Machine-learning estimates:

ML-r²SCAN predicts that Y3Pt2Au3Zn in Amm2 has a ρ × λ (best axis) of 11 ×10⁻¹⁶ Ω m².